Fe2ZnZr8Ge10 in No. 166
functional: ML-r2SCAN
volume-normalised absorption cross-section of a small spherical particle in water over 400–700 nm: 12.2 μm²/μm³

Zr12Si3PN4 in No. 63
functional: ML-r2SCAN
volume-normalised absorption cross-section of a small spherical particle in water over 400–700 nm: 15.5 μm²/μm³

Sn2Zn2CeCa in No. 164
functional: ML-r2SCAN
volume-normalised absorption cross-section of a small spherical particle in water over 400–700 nm: 14.4 μm²/μm³

Sc4Pd3Ni in No. 123
functional: ML-r2SCAN
volume-normalised absorption cross-section of a small spherical particle in water over 400–700 nm: 28.4 μm²/μm³

Zr3Sc16Zn4GaRh in Cmcm
functional: ML-r2SCAN
volume-normalised absorption cross-section of a small spherical particle in water over 400–700 nm: 18.3 μm²/μm³

CuCa4SiN2 in No. 187
functional: ML-r2SCAN
volume-normalised absorption cross-section of a small spherical particle in water over 400–700 nm: 23.9 μm²/μm³

Y3Ir3In2Sn in Amm2
functional: ML-r2SCAN
volume-normalised absorption cross-section of a small spherical particle in water over 400–700 nm: 14.7 μm²/μm³

Ag6In in R-3
functional: ML-r2SCAN
volume-normalised absorption cross-section of a small spherical particle in water over 400–700 nm: 30.0 μm²/μm³

SnAlBaF in No. 129
functional: ML-r2SCAN
volume-normalised absorption cross-section of a small spherical particle in water over 400–700 nm: 7.42 μm²/μm³

IrPt2RhY8 in No. 10
functional: ML-r2SCAN
volume-normalised absorption cross-section of a small spherical particle in water over 400–700 nm: 19.9 μm²/μm³

Au4Ga11Al6ScMg2Sr6 in No. 123
functional: ML-r2SCAN
volume-normalised absorption cross-section of a small spherical particle in water over 400–700 nm: 15.2 μm²/μm³

K4F3 in No. 38
functional: ML-r2SCAN
volume-normalised absorption cross-section of a small spherical particle in water over 400–700 nm: 5.72 μm²/μm³

La3Zr3AlBi2 in P-62m
functional: ML-r2SCAN
volume-normalised absorption cross-section of a small spherical particle in water over 400–700 nm: 15.9 μm²/μm³

Ti2Zr3Ir4 in P21/c
functional: ML-r2SCAN
volume-normalised absorption cross-section of a small spherical particle in water over 400–700 nm: 11.0 μm²/μm³

AgPd2Ge in No. 69
functional: ML-r2SCAN
volume-normalised absorption cross-section of a small spherical particle in water over 400–700 nm: 19.1 μm²/μm³

Ba4AgTe3 in Pmmm
functional: ML-r2SCAN+rVV10
volume-normalised absorption cross-section of a small spherical particle in water over 400–700 nm: 5.62 μm²/μm³

MgZn11Ni in No. 12
functional: ML-r2SCAN
volume-normalised absorption cross-section of a small spherical particle in water over 400–700 nm: 8.21 μm²/μm³

PdCa2Ba in No. 63
functional: ML-r2SCAN
volume-normalised absorption cross-section of a small spherical particle in water over 400–700 nm: 43.2 μm²/μm³

cubic Laves phase Mo2Hf
functional: ML-r2SCAN
volume-normalised absorption cross-section of a small spherical particle in water over 400–700 nm: 8.97 μm²/μm³

Rh6Ni3Cu2In6Al9 in No. 89
functional: ML-r2SCAN
volume-normalised absorption cross-section of a small spherical particle in water over 400–700 nm: 17.8 μm²/μm³

CePdNiSc in No. 216
functional: ML-r2SCAN
volume-normalised absorption cross-section of a small spherical particle in water over 400–700 nm: 18.7 μm²/μm³

Ga3Ag2In2 in No. 12
functional: ML-r2SCAN
volume-normalised absorption cross-section of a small spherical particle in water over 400–700 nm: 6.97 μm²/μm³

Y3SiAg9Sn in Immm
functional: ML-r2SCAN
volume-normalised absorption cross-section of a small spherical particle in water over 400–700 nm: 22.5 μm²/μm³

InNi3Ca3 in No. 63
functional: ML-r2SCAN
volume-normalised absorption cross-section of a small spherical particle in water over 400–700 nm: 22.8 μm²/μm³